Properties predicted by machine learning for possibly hypothetical materials (not first-principles results)

Compound & Symmetry & Method & Predicted band gap [eV] \\
\hline
LiTl2CoF6 & Fm-3m & ML-hybrid DFT (HSE06) & 3.1 \\
CsRbC$_2$O$_4$ & P2$_1$/c & ML-hybrid DFT (HSE06) & 5.4 \\
Sr$_2$Y$_3$Ti$_2$O$_{10}$ & Pm & ML-hybrid DFT (HSE06) & 1.2 \\
Al2Ga2BiN5 & C2/c & ML-hybrid DFT (HSE06) & 1.6 \\